- amorphous Ge-Si-Al-Lu-O (cation ratio Ge:Si:Al:Lu = 39:24:21:16): ML-r2SCAN+rVV10 (remark: a learned potential made the glass) Young's modulus 78 GPa
- amorphous Sn-Zn-Hf-W-O (cation ratio Sn:Zn:Hf:W = 70:14:11:5): ML-r2SCAN+rVV10 (remark: a learned potential made the glass) Young's modulus 123 GPa